Values estimated by a neural network for known or invented materials (not calculations):

Formula & Symmetry & System & Functional & Result \\
\hline
YCoIrB2 & I-4m2 & - & ML-r2SCAN meta-GGA & P-wave velocity V$_{P}$ 5.65 km/s \\
Ga$_{4}$N$_{2}$S$_{3}$ & Pnnm & - & ML-r2SCAN meta-GGA & α$_{e}$ 23.6 Å³ per formula unit \\
Sr2MnWO6 & P21/c & - & ML-r2SCAN+U & spacing of the two lowest conduction bands in the spin channel of the CBM 0.02 eV \\
Sc$_{3}$Ni$_{4}$Si$_{4}$ & I-43m & - & ML-r2SCAN meta-GGA & imaginary relative permittivity (2nk) at 633 nm 19.6 \\
Y$_{8}$Ge$_{3}$AsTe$_{3}$ & R-3m & - & ML-r2SCAN+rVV10 & g(E$_{F}$) 0.306 per eV per atom \\
Mg$_{6}$Co(CN$_{2}$)$_{2}$N$_{3}$ & Imm2 & 300 K & ML-r2SCAN meta-GGA & percentage of the inverse lifetime of heat-carrying phonons due to four-phonon collisions 17.9 \\
Na3LuAs2 & P-3m1 & - & ML-r2SCAN+SOC & r2SCAN band gap with spin-orbit coupling 0.88 eV \\
GaBi$_{3}$O$_{6}$ & R3 & - & ML-r2SCAN+U & piezoelectric coefficient d$_{33}$ maximized over crystal orientation 72.5 pC/N \\
Sc$_{6}$CN$_{2}$ & P-31m & - & ML-r2SCAN meta-GGA & Young's modulus of elasticity 126 GPa \\
Ir$_{3}$B$_{2}$ & R-3c & - & ML-r2SCAN meta-GGA & L* value 77.4 \\
Ag$_{3}$Bi$_{4}$ & C2/m & - & ML-r2SCAN+rVV10 & average interband ε₂ between 800 and 2500 nm 56.1 \\
FeCoNi & Cm & - & ML-r2SCAN meta-GGA & average interband ε₂ between 800 and 2500 nm 26.6 \\